Compound & Functional & Remark & Electron injection barrier [eV] \\
\hline
PdIn/diamond (111) interface & ML-r2SCAN with HSE06 band edges & this method failed a lab check & 4.1 \\
Zr3Ir on diamond(110) & ML-r2SCAN with HSE06 band edges & this method failed a lab check & 4.3 \\
YC$_{2}$/GaN (000$\bar{1}$) interface & ML-r2SCAN with HSE06 band edges & this method failed a lab check & 0.7 \\
Ti$_{3}$AlC$_{2}$/BeTe (110) interface & ML-r2SCAN with HSE06 band edges & this method failed a lab check & 1.5 \\
LaZn$_{5}$/H-terminated diamond (001) interface & ML-r2SCAN with HSE06 band edges & this method failed a lab check & 4.3 \\
Nb$_{3}$Pb/H-terminated diamond (110) interface & ML-r2SCAN with HSE06 band edges & this method failed a lab check & 4.9 \\
Fe$_{3}$Si/4H-SiC (000$\bar{1}$) interface & ML-r2SCAN with HSE06 band edges & this method failed a lab check & 1.2 \\
ErAu/Si (110) interface, with Sr segregated at the interface & ML-r2SCAN with HSE06 band edges & this method failed a lab check; 4f levels left out & 0.5 \\
VIr$_{3}$/AlGaAs$_{2}$ (110) interface & ML-r2SCAN with HSE06 band edges & this method failed a lab check & 0.8 \\
Ti$_{3}$Au/InAlAs$_{2}$ (001) interface & ML-r2SCAN with HSE06 band edges & this method failed a lab check & 0.5 \\
MoSi$_{2}$/Ge (110) interface & ML-r2SCAN with HSE06 band edges & this method failed a lab check & 0.6 \\
YGa6 on Si(001), with segregated H & ML-r2SCAN with HSE06 band edges & this method failed a lab check & 0.2 \\